Calculated results with some random noise added

Formula; Symmetry; Case; Theory; Remark; Result
zinc-blende gallium arsenide; F-43m; antisite As on the Ga sublattice next to As-site C (As_Ga–C_As); approximate HSE06; -; transition level above valence band (+1/0) 0.49 eV
beta-gallium oxide; -; Ga-site Fe next to Ga-site Li (Fe_Ga–Li_Ga); approximate HSE06; -; transition level above valence band (-1/-2) 1.45 eV
ordered Hf0.5Zr0.5O2; Pc; Hf-site Ta next to Hf-site Y (Ta_Hf–Y_Hf), ordered alloy; approximate HSE06; -; transition level above valence band (+1/0) -0.2 eV
ferroelectric orthorhombic hafnium oxide; -; Hf-site Mg next to Hf-site Ti (Mg_Hf–Ti_Hf); approximate HSE06; -; transition level above valence band (-2/-3) 3.68 eV
cubic Y2O3; Ia-3; Cl on O's site; approximate HSE06; -; transition level above valence band (0/-1) 5.4 eV
hexagonal boron nitride; -; B-site Mg next to a N vacancy (Mg_B–V_N); approximate HSE06; at or just beyond a band edge in HSE06; transition level above valence band (+2/+1) -0.36 eV
4H-silicon carbide; P6_3mc; C-site N next to C-site O (N_C–O_C); approximate HSE06; -; transition level above valence band (+2/+1) 1.42 eV
C; Fd-3m; Mg on C's site; approximate HSE06; -; transition level above valence band (+1/0) 1.33 eV
diamond-cubic germanium; Fd-3m; substitutional Al impurity next to a substitutional In impurity (Al_Ge–In_Ge); approximate HSE06; -; transition level above valence band (0/-1) -0.12 eV
zinc-blende Si0.5Ge0.5; -; Si vacancy next to H at an interstitial site (V_Si–H_i), ordered alloy; approximate HSE06; -; transition level above valence band (-2/-3) 1.48 eV
α-calcium fluoride; -; F-site O next to Ca-site Y (O_F–Y_Ca); approximate HSE06; the host may rearrange around O_F–Y_Ca(-2); transition level above valence band (0/-2) 9.21 eV
m-zirconia; -; O-site F next to an O vacancy (F_O–V_O); approximate HSE06; -; transition level above valence band (+3/+2) 3.14 eV
α-alumina; R-3c; O-site F next to Al-site Y (F_O–Y_Al); approximate HSE06; some electrons of F_O–Y_Al(-2) may be the host's own; transition level above valence band (-1/-2) 7.74 eV
InGaZnO4; P2/m; W on In's site next to interstitial O, an ordered alloy; approximate HSE06; -; transition level above valence band (+3/+1) 1.15 eV
c-indium oxide; -; In-site Ga next to an O interstitial (Ga_In–O_i); approximate HSE06; -; transition level above valence band (+2/+1) 0.76 eV
hexagonal gallium nitride; -; Ga interstitial (Ga_i); approximate HSE06; -; transition level above valence band (+2/+1) 2.08 eV
sinoite (disilicon dinitride oxide); -; antisite N on the O sublattice next to antisite N on the O sublattice (N_O–N_O); approximate HSE06; -; transition level above valence band (0/-2) 3.14 eV
zinc-blende ZnTe; -; Te-site N next to H at an interstitial site (N_Te–H_i); approximate HSE06; the host may rearrange around N_Te–H_i(-2); transition level above valence band (0/-2) 2.57 eV
2H-aluminum nitride; -; Al-site B next to an Al vacancy (B_Al–V_Al); approximate HSE06; B_Al–v_Al can rearrange into a lower defect; transition level above valence band (-1/-2) 2.35 eV
Cu2O; Pn-3m; Mg on Cu's site next to Na on Cu's site; approximate HSE06; the host may rearrange around Mg_Cu–Na_Cu(-1); transition level above valence band (+1/-1) 1.39 eV
wurtzite beryllium oxide; -; Be-site B next to a Be vacancy (B_Be–V_Be); approximate HSE06; "some electrons of B_Be–v_Be(-5) may be the host's own; B_Be–v_Be(-5) may not be converged"; transition level above valence band (-3/-5) 9.27 eV
magnesium oxide; Fm-3m; Mg-site Al next to O-site F (Al_Mg–F_O); approximate HSE06; -; transition level above valence band (+2/0) 6.18 eV
2H-tungsten diselenide; -; W-site Nb next to a W vacancy (Nb_W–V_W); approximate HSE06; -; transition level above valence band (-2/-3) 1.47 eV
HfSiO4; I41/amd; P on Si's site next to a vacancy of O; approximate HSE06; -; transition level above valence band (+3/+1) 2.12 eV
2H-MoS2; P63/mmc; Cl on S's site next to a vacancy of S; approximate HSE06; -; transition level above valence band (0/-1) 0.55 eV
hexagonal lanthanum oxide; -; La vacancy next to H at an interstitial site (V_La–H_i); approximate HSE06; -; transition level above valence band (-2/-4) 3.83 eV
tungstenite (tungsten disulfide); P6_3/mmc; S-site C next to a S vacancy (C_S–V_S); approximate HSE06; -; transition level above valence band (0/-1) 0.91 eV